Approximate values from a learned model for real and hypothetical materials (not first-principles results)

crystal, method, remark, ρ [g/cm³]
Si₀.₇₆Ca₀.₁₃B₀.₁₁O₀.₇₉₇N₀.₆₇₉ glass, ML-r²SCAN+rVV10, a learned potential made the glass, 2.66